ML-r2SCAN gives the point defect V_Sc^0 in Sc3TaO7 [P-1] (Sc-rich) an E_form of 12.99 eV. ML-r2SCAN gives FePd3O8 [P63mc] an unscreened plasma frequency of 0.63 eV. ML-r2SCAN predicts that DyPdCuSi2 [I-4m2] has a resistivity ρ at 300 K of 10.7 μΩ-cm. ML-r2SCAN+rVV10 gives I41md NbP(001) on Fm-3m BaO(100) (remark: this method failed a lab check) a work of separation of 1.47 J m⁻². ML-r2SCAN+rVV10 with HSE06 band edges gives the point defect H_i in Na3TlCl6 [C2] (remark: further charges may be stable) a trap level Et − Ev (0/-) of 3.02 eV. ML-HSE06 gives amorphous aluminum silicon titanium oxide (Al0.56Si0.38Ti0.06O1.72) (remark: a learned potential made the glass) a predicted Eg (with band tails) of 4.61 eV. ML-r2SCAN predicts that HfPd4B4 [C222] has a predicted band gap of 0.00 eV. ML-r2SCAN+rVV10 predicts that the Ba2Ga7Sn (110) surface [P-4m2] has a workfunction of 3.51 eV. ML-r2SCAN+rVV10 with HSE06 band edges gives cubic La2Hf2O7 (110) covered by trigonal Se (10-10) a band offset VBM(Se) − VBM(La2Hf2O7) of 1.58 eV. ML-r2SCAN+rVV10 with HSE06 band edges gives tetragonal BaTiO3 (100) covered by tetragonal BaTiO3 (110) a band offset VBM(film) − VBM(substrate) of -0.20 eV. ML-r2SCAN predicts that the GeCH4Br (111) surface [Pbca] has an ionisation energy of 6.18 eV. ML-r2SCAN+rVV10 predicts that Fe(110) on HfO2(111) (baddeleyite structure) (remark: this method failed a lab check) has a work of separation of 1.68 J m⁻².